## amorphous La42Ti35Ta23 oxide
ML-r2SCAN+rVV10 results
remark: a learned potential made the glass
energy of formation: -3.50 eV atom⁻¹